Estimates for ideal, clean interfaces

When RbLuSe₂ (0001) [R-3m] with a LaOF (101) [P4/nmm] overlayer is calculated with ML-estimated r²SCAN+rVV10, the work per unit area to separate the interface into two free surfaces is 0.2 J/m2.